Surrogate-model predictions

## beta-Si3N4, lithium substituting for silicon paired with titanium substituting for silicon
estimated HSE06 results
remark: shallow levels aren't counted
thermodynamic charge transition level (-1/-2) from the valence band: 2.05 eV

## monoclinic HfO2, Ca substituting for Hf and substitutional Ca on the Hf site on neighbouring sites
estimated HSE06 results
remark: shallow levels aren't counted
+1/0 level, VBM-referenced: 0.34 eV